Estimates, from a fitted model

ML-estimated elastic constant c11 [GPa]
Ta<sub>3</sub>Si 340
Er<sub>2</sub>FeAl<sub>4</sub>Pd<sub>2</sub> 170
SrW 90
HfC<sub>0.2901</sub>N<sub>0.6769</sub> 581
TbNi2Ge2C 230
Ti0.96Al0.04 170
Mn<sub>2.3814</sub>Ni<sub>0.0486</sub>Fe<sub>0.47</sub>Ca<sub>0.12</sub>Al<sub>1.98</sub>Ge<sub>3</sub>O<sub>12</sub> 280
GdRu<sub>4</sub>Sb<sub>12</sub> 180
InN<sub>0.85</sub>O<sub>0.15</sub> 210
LuB<sub>2</sub>SiRh<sub>2</sub> 310
ZrAu 190
V0.42W0.58O3 170
Sc<sub>6</sub>MoS<sub>12</sub> 110
Rb<sub>5</sub>Ni<sub>3</sub>H<sub>11</sub> 23
LiCl<sub>0.8</sub>O<sub>0.2</sub> 57
Sr5Y4Se2S9 100